Li6Mg3(BO3)4 (P-1) by ML-r2SCAN shifted to the HSE06 gap → E$_{onset}$ (direct absorption, α = 1/μm) 7.4 eV
monoclinic Li$_{4}$Mn$_{3}$Fe$_{2}$Cl$_{15}$ (No. 5) by ML-r2SCAN+U+rVV10 shifted to the HSE06 gap → E$_{onset}$ (direct absorption, α = 1/μm) 2.5 eV
rhombohedral Cs$_{2}$LiAl$_{3}$F$_{12}$ (No. 166) by ML-r2SCAN shifted to the HSE06 gap + SOC → E$_{onset}$ (direct absorption, α = 1/μm) 9.2 eV
tetragonal iron indium selenide (No. 82) by ML-r2SCAN shifted to the HSE06 gap → E$_{onset}$ (direct absorption, α = 1/μm) 2.2 eV
K₂Bi₂US₆ (C2/m) by ML-r2SCAN+rVV10 shifted to the HSE06 gap → E$_{onset}$ (direct absorption, α = 1/μm) 3.2 eV
monoclinic K$_{2}$TiCl$_{3}$ (No. 15) by ML-r2SCAN+rVV10 shifted to the HSE06 gap → E$_{onset}$ (direct absorption, α = 1/μm) 2.4 eV
Tl(SeO3)(OF) (P-1) by ML-r2SCAN shifted to the HSE06 gap → E$_{onset}$ (direct absorption, α = 1/μm) 3.7 eV
monoclinic CsCoTiS$_{3}$ (No. 11) by ML-r2SCAN shifted to the HSE06 gap → E$_{onset}$ (direct absorption, α = 1/μm) 1.1 eV
monoclinic Cs$_{2}$BeTe$_{2}$S$_{6}$ (No. 14) by ML-r2SCAN+rVV10 shifted to the HSE06 gap → E$_{onset}$ (direct absorption, α = 1/μm) 2.8 eV
SrLi2S2 (P-3m1) by ML-r2SCAN+rVV10 shifted to the HSE06 gap → E$_{onset}$ (direct absorption, α = 1/μm) 4.7 eV
Hf7As2C14O45 (P212121) by ML-r2SCAN+rVV10 shifted to the HSE06 gap → E$_{onset}$ (direct absorption, α = 1/μm) 5.8 eV
Pu5Mn2Pd3F30 (Cc) by ML-r2SCAN+U shifted to the HSE06 gap → E$_{onset}$ (direct absorption, α = 1/μm) 1.9 eV
rhombohedral GeHgS$_{2}$ (No. 166) by ML-r2SCAN shifted to the HSE06 gap → E$_{onset}$ (direct absorption, α = 1/μm) 1.5 eV
RbSrBr3 (Pnma) by ML-r2SCAN shifted to the HSE06 gap + SOC → E$_{onset}$ (direct absorption, α = 1/μm) 5.5 eV
Hg8MnFe2F24 (P21/c) by ML-r2SCAN+U shifted to the HSE06 gap → E$_{onset}$ (direct absorption, α = 1/μm) 2.7 eV
rhombohedral ScGa$_{3}$O$_{6}$ (No. 148) by ML-r2SCAN shifted to the HSE06 gap → E$_{onset}$ (direct absorption, α = 1/μm) 5.3 eV
tetragonal MgAuBr$_{5}$ (No. 79) by ML-r2SCAN shifted to the HSE06 gap → E$_{onset}$ (direct absorption, α = 1/μm) 2.0 eV
CaAuScS3 (P21/m) by ML-r2SCAN shifted to the HSE06 gap + SOC → E$_{onset}$ (direct absorption, α = 1/μm) 0.8 eV
orthorhombic CaMgSnS$_{4}$ (No. 26) by ML-r2SCAN+rVV10 shifted to the HSE06 gap → E$_{onset}$ (direct absorption, α = 1/μm) 2.3 eV
cubic Si$_{3}$ThO$_{8}$ (No. 221) by ML-r2SCAN shifted to the HSE06 gap → E$_{onset}$ (direct absorption, α = 1/μm) 7.0 eV
tetragonal RbSr$_{4}$Sb$_{3}$O (No. 140) by ML-r2SCAN+rVV10 shifted to the HSE06 gap → E$_{onset}$ (direct absorption, α = 1/μm) 2.1 eV
tetragonal Ca$_{2}$SF$_{2}$ (No. 139) by ML-r2SCAN shifted to the HSE06 gap → E$_{onset}$ (direct absorption, α = 1/μm) 4.7 eV
tetragonal Mg$_{7}$SnMo$_{16}$O$_{32}$ (No. 121) by ML-r2SCAN+U shifted to the HSE06 gap → E$_{onset}$ (direct absorption, α = 1/μm) 2.5 eV
monoclinic TlCuMoSe$_{2}$S$_{2}$ (No. 5) by ML-r2SCAN shifted to the HSE06 gap → E$_{onset}$ (direct absorption, α = 1/μm) 2.0 eV
monoclinic HfGe$_{2}$O$_{6}$ (No. 15) by ML-r2SCAN shifted to the HSE06 gap → E$_{onset}$ (direct absorption, α = 1/μm) 6.3 eV
CsAuBr₂ (R3̄m) by ML-r2SCAN+rVV10 shifted to the HSE06 gap → E$_{onset}$ (direct absorption, α = 1/μm) 5.2 eV
trigonal SrGeMoF$_{6}$ (No. 163) by ML-r2SCAN+U shifted to the HSE06 gap → E$_{onset}$ (direct absorption, α = 1/μm) 4.5 eV
rhombohedral CsDyTe$_{2}$ (No. 166) by ML-r2SCAN+rVV10 shifted to the HSE06 gap → E$_{onset}$ (direct absorption, α = 1/μm) 2.8 eV
cubic In$_{3}$Al$_{5}$O$_{12}$ (No. 230) by ML-r2SCAN shifted to the HSE06 gap → E$_{onset}$ (direct absorption, α = 1/μm) 4.7 eV
tetragonal Ba$_{4}$CaTe$_{5}$ (No. 139) by ML-r2SCAN shifted to the HSE06 gap + SOC → E$_{onset}$ (direct absorption, α = 1/μm) 2.4 eV
orthorhombic Rb$_{2}$LiTi$_{5}$O$_{7}$F$_{9}$ (No. 62) by ML-r2SCAN shifted to the HSE06 gap → E$_{onset}$ (direct absorption, α = 1/μm) 4.6 eV
orthorhombic Ca$_{4}$Zr$_{3}$SnN$_{8}$ (No. 18) by ML-r2SCAN shifted to the HSE06 gap → E$_{onset}$ (direct absorption, α = 1/μm) 2.2 eV